Surrogate-model predictions for possibly hypothetical materials:

When LuPd2Ag in Pnma is calculated with ML-r2SCAN meta-GGA, the heat of formation is -0.68 eV per atom. When Mg7Fe2O9 in No. 5 is calculated with ML-r2SCAN+U, the heat of formation is -2.68 eV per atom. When Ti4NbIr3 in Pmmm is calculated with ML-r2SCAN meta-GGA, the heat of formation is -0.77 eV per atom. We ran ML-r2SCAN+rVV10 on Sr3Pr6Sc14Ag4O35 in No. 1 and found that its heat of formation is -3.40 eV per atom.